The numbers that follow are not calculations or measurements: all are machine-learned estimates of what the specified method would give. Some random noise has been added.

Note that the ML-HSE pair binding energy (energy cost of separating the pair) for neutral defects for cobalt on the tin site next to bismuth on the oxygen site in rutile tin dioxide (P4<sub>2</sub>/mnm, #136) is about 3.45 eV.
For phosphorus incorporated on the nitrogen sublattice complexed with nickel incorporated on the boron sublattice in c-BN, the complex binding energy for neutral pair from neutral constituents (isolated defects minus complex) expected from ML-HSE is about 1.3 eV.
Evaluating the pairing energy (positive if bound) for neutral defects for Cr on Ga's site next to H on Sb's site in zinc-blende GaSb (F-43m) with ML-HSE gives about 1.6 eV.
The ML-HSE value of the binding energy Eb for neutral defects (positive = bound) for S_O–Ti_Si in sinoite (disilicon dinitride oxide) is about 1.2 eV.
ML-HSE puts the binding energy of the complex for neutral defects (positive = bound) for Pt on Ga's site next to interstitial Pd in CuAu-I ordered InGaAs2 (P-4m2, an ordered alloy) at 1.03 eV.
With the ML-HSE functional, the pair binding energy for neutral pair from neutral constituents (positive = bound) for the (Au_Al–Au_La) defect complex in rhombohedral LaAlO₃ (R-3c, No. 167) works out to about 0.97 eV.
For reference, the ML-HSE defect binding energy (pair and separate parts all uncharged, positive means bound) for a defect pair in monolayer tungsten disulfide with a single Al adatom next to Cl at a site normally held by S is 2.8 eV.
For the pairing energy for neutral pair from neutral constituents (positive = bound) for the niobium-hydrogen pair (Nb_{i}–H_{i}) in wurtzite GaN, the ML-HSE value is 1.76 eV.
Result for the Mo adatom as a nearest neighbour of an added Mn atom on top of the layer in monolayer molybdenum disulfide, ML-HSE level, binding energy (separated minus paired, all defects neutral): 1.9 eV.
The value we adopt for the ML-HSE binding energy (energy released when two neutral defects form a neutral pair) of a defect pair in monolayer tungsten diselenide with a vacancy on the W sublattice next to the P_Se substitutional defect is 0.7 eV.
Within the ML-HSE approximation, the complex binding energy (neutral defects, positive if bound) for the S interstitial paired with a vanadium atom occupying a B lattice site in h-BN (P6$_3$/mmc, no. 194) takes the value 5.0 eV.
Based on ML-HSE, the binding energy (positive if they attract) (between neutral defects) for interstitial Cl next to interstitial N in 3C-SiC (F-43m) is estimated at about 2.12 eV.
The value we adopt for the ML-HSE complex binding energy for neutral pair from neutral constituents (positive = bound) of a vacancy of Cd next to Be on Cd's site in zinc-blende CdTe (F-43m) is 0.64 eV.
In ML-HSE, the complex binding energy (neutral defects, isolated defects minus complex) associated with a Li–As defect pair (LiLa–AsO) in hexagonal La2O3 is 1.4 eV.
System: Co incorporated on the N sublattice neighboring Al incorporated on the Si sublattice in sinoite (disilicon dinitride oxide); functional: ML-HSE; binding energy (positive if they attract) (between neutral defects): 0.9 eV.
